Surrogate-model predictions

ML-predicted r2SCAN+rVV10 run on P42/mnm MoO2(101) on Fd-3m LiGa(110) finished: W_sep = 1.91 J/m2